# Neural-network predictions for real and hypothetical materials (not first-principles results)

ML-r2SCAN+rVV10 with HSE06 band edges run on orthorhombic Mo2C(010) on rhombohedral CuAlO2(01-12) (remark: this method failed a lab check) finished: n-type Schottky barrier height = 1.64 eV
ML-r2SCAN+rVV10 with HSE06 band edges run on tetragonal Ti5Te4(110) on chalcopyrite CuBS2(110) (remark: this method failed a lab check) finished: n-type Schottky barrier height = 0.98 eV
ML-r2SCAN+rVV10 with HSE06 band edges run on hexagonal Mo2GaC(0001) on orthorhombic GdAlO3(110) (remark: this method failed a lab check; 4f levels left out) finished: n-type Schottky barrier height = 2.95 eV
ML-r2SCAN+rVV10 with HSE06 band edges run on trigonal PtSe2(0001) on rhombohedral GeTe(11-20) (remark: this method failed a lab check) finished: n-type Schottky barrier height = 0.65 eV
ML-r2SCAN+rVV10 with HSE06 band edges run on Im-3m Nb(110) on Cmc21 SrBi2Ta2O9(110) (remark: this method failed a lab check) finished: n-type Schottky barrier height = 0.29 eV
ML-r2SCAN+rVV10 with HSE06 band edges run on fcc Ag(100) on orthorhombic Ca2SiO4(010) (remark: this method failed a lab check) finished: n-type Schottky barrier height = 2.52 eV
ML-r2SCAN+rVV10 with HSE06 band edges run on orthorhombic ZrPtGe(001) on rhombohedral RbNdO2(0001) (remark: this method failed a lab check; 4f levels left out) finished: n-type Schottky barrier height = 4.14 eV
ML-r2SCAN+rVV10 with HSE06 band edges run on Im-3m W(110) on Fm-3m Rb2PtCl6(110) (remark: this method failed a lab check) finished: n-type Schottky barrier height = 0.52 eV
ML-r2SCAN+rVV10 with HSE06 band edges run on fcc Au(111) on orthorhombic antiperovskite Sr3SiO(010) (remark: this method failed a lab check) finished: n-type Schottky barrier height = 0.89 eV
ML-r2SCAN+rVV10 with HSE06 band edges run on orthorhombic NiGe(101) on tetragonal Ga2AsP(100) [zincblende (110)] (remark: this method failed a lab check) finished: n-type Schottky barrier height = 1.11 eV
ML-r2SCAN+rVV10 with HSE06 band edges run on cubic TmAu(100) on tetragonal MgF2(110) (remark: this method failed a lab check; 4f levels left out) finished: n-type Schottky barrier height = 1.81 eV
ML-r2SCAN+rVV10 with HSE06 band edges run on antifluorite Ir2P(100) on orthorhombic AlGaN2(010) [wurtzite (10-10)] (remark: this method failed a lab check) finished: n-type Schottky barrier height = 2.25 eV
ML-r2SCAN+rVV10 with HSE06 band edges run on tetragonal Sn(110) on cubic Ho2O3(100) (remark: this method failed a lab check; 4f levels left out) finished: n-type Schottky barrier height = 1.86 eV
ML-r2SCAN+rVV10 with HSE06 band edges run on trigonal Ta2C(0001) on CaFe2O4-type SrY2O4(100) (remark: this method failed a lab check) finished: n-type Schottky barrier height = 2.03 eV
ML-r2SCAN+rVV10 with HSE06 band edges run on tetragonal W5Si3(110) on orthorhombic RuP2(101) (remark: this method failed a lab check) finished: n-type Schottky barrier height = 0.40 eV
ML-r2SCAN+rVV10 with HSE06 band edges run on Pm-3m FeRh(100) on P63/m Si3N4(10-10) (remark: this method failed a lab check) finished: n-type Schottky barrier height = 3.77 eV